Machine-learning estimates (not first-principles results):

According to ML-DFT (r2SCAN), a dilute solid solution of gallium in Ir [Im-3m] has a dissolution energy from the elemental solute of -0.56 eV. According to ML-r²SCAN+rVV10 with HSE06 band edges, Pt3Sn(111) on TiO2(110) (brookite structure) has a Schottky barrier height for electrons of 0.61 eV. At the ML-r²SCAN+rVV10 level, RaSr2Se2S3 [P-1] (remark: without LO-TO splitting) shows a highest phonon wavenumber at q = 0 (without LO–TO splitting) of 402 1/cm. At the ML-r²SCAN+rVV10 level, amorphous Al86Zr14 oxynitride with 16% N (remark: a learned potential made the glass) shows an energy of formation from the elements of -2.95 eV per atom.